| crystal | symmetry | case | method | remark | result |
|---|---|---|---|---|---|
| orthorhombic La₂CuGaSe₅ | Cmc2₁, No. 36 | Zn at the Cu position, under the most favorable growth conditions for the defect | ML-r2SCAN+rVV10 with HSE06 band edges | further charges may be stable | midgap formation energy -0.1 eV |
| RbAgSe4 | P212121 | S on Se's site, in the growth that favours it most | ML-r2SCAN+rVV10 with HSE06 band edges | further charges may be stable | midgap formation energy 0.1 eV |
| rhombohedral ScSiTe₃ | R3̄, No. 148 | H interstitial | an ML model of the study of a defect (r2SCAN+rVV10, against HSE06's band edges) | further charges may be stable | defect formation energy (DFE) with E_F at the center of the band gap, under defect-favoring growth conditions 1.6 eV |
| monoclinic Al₇BN₈ | Cm, No. 8 | H interstitial | an ML model of the study of a defect (r2SCAN, against HSE06's band edges) | further charges may be stable | defect formation energy (DFE) with E_F at the center of the band gap, under defect-favoring growth conditions 1.3 eV |
| trigonal BaMg₂S₃ | P3̄m1, No. 164 | native S interstitial, under the most favorable growth conditions for the defect | ML-r2SCAN with HSE06 band edges | further charges may be stable | midgap formation energy 1.0 eV |
| trigonal ordered Ge₀.₅Si₀.₅O₂ | P3₁21, No. 152 | Al at the Si position, under the most favorable growth conditions for the defect | ML-r2SCAN with HSE06 band edges | further charges may be stable | midgap formation energy 1.0 eV |
| orthorhombic CdSbS₂Cl | Pnma, No. 62 | O at the Cl position, under the most favorable growth conditions for the defect | ML-r2SCAN with HSE06 band edges | further charges may be stable | midgap formation energy 1.0 eV |
| triclinic BaP₈ | P1̄, No. 2 | Ge at the P position, under the most favorable growth conditions for the defect | ML-r2SCAN with HSE06 band edges | further charges may be stable | midgap formation energy 0.6 eV |
| tetragonal Rb₂PaI₅Br | I4mm, No. 107 | I on the Pa site, under the most favorable growth conditions for the defect | ML-r2SCAN+rVV10 with HSE06 band edges | further charges may be stable | midgap formation energy 1.7 eV |
| tetragonal Ag₂CdGeSe₄ | I4̄, No. 82 | vacancy on the Cd sublattice, under the most favorable growth conditions for the defect | ML-r2SCAN with HSE06 band edges | further charges may be stable | midgap formation energy 1.0 eV |
| NaCd2Zn2P3 | R-3m | P vacancy, in the growth that favours it most | ML-r2SCAN with HSE06 band edges | further charges may be stable | midgap formation energy 1.3 eV |
| cubic ordered Mg₀.₂₅Cd₀.₇₅Se | P4̄3m, No. 215 | native Cd interstitial, under the most favorable growth conditions for the defect | ML-r2SCAN with HSE06 band edges | further charges may be stable | midgap formation energy 0.7 eV |